Crystal; Theory; Remark; Work of separation with slabs frozen at the interface geometry [J/m²]
PdTa/a-ZrO₂ interface; ML-r2SCAN; a learned potential made the glass; 2.6